Approximate values: calculated results with some random noise added.

In this work, the hole barrier from the lower sheet into the upper for zirconium diselenide/W0.25Mo0.75Se2 bilayer (remark: this method failed a lab check: barrier for holes) at the approximate r2SCAN+rVV10 with HSE06 band edges level is about 0.3 eV.
Turning to the interface between In0.25Ga0.75As and the GaAs(001) substrate, the approximate DFT-HSE06 valence band offset (In0.25Ga0.75As less GaAs) amounts to 0.02 eV.
The migration barrier (along [0 1 0]) that approximate DFT-HSE06 assigns to interstitial ruthenium (Ru_i) diffusion in θ-alumina (C2/m, monoclinic, singly positive, unpaired electrons: 1) is 0.7 eV.
Note on a Ru (21-30) grain boundary with O at interstitial site 1 and C at interstitial site 2: segregation energy per defect with approximate r2SCAN (Ansatz, on a learned potential's structure, mesh ang: 32) is -1.62 eV.
Evaluating the hole barrier from the lower sheet into the upper for lead iodide/PtSeTe bilayer (remark: this method failed a lab check: barrier for holes) with approximate r2SCAN+rVV10 with HSE06 band edges gives about 1.71 eV.
For the transition level below conduction band (-1/-3) for the Mg_Si-H_i associate in alpha-quartz silica (remark: Mg_Si–H_i(-3) is lower with its parts further apart; the host may rearrange around Mg_Si–H_i(-3); Mg_Si–H_i(-3) may not be converged), the approximate DFT-HSE06 value is 0.0 eV.
At the approximate DFT-HSE06 level, the binding energy (positive if they attract) (between neutral defects) for F on O's site next to N on O's site in ZrSiO4 (I41/amd) is about 3.81 eV.
The value we adopt for the approximate r2SCAN+rVV10 unrelaxed work of separation of monolayer palladium diselenide supported on platinum ditelluride is 0.5 J/m².
The approximate DFT-HSE06 number for the top of the highest hop in which the guest moves of diffusion of the P_Si-Va_Si complex in 4H-silicon carbide (P63mc, hexagonal, doubly negative, unpaired electrons: 1) is about 3.64 eV.
With the approximate DFT-HSE06 functional, the binding energy (positive if they attract) (Fermi level at the valence band's top) for a germanium-on-silicon substitution next to a vanadium-on-silicon substitution in 4H-silicon carbide (P63mc, hexagonal) works out to about 0.35 eV.
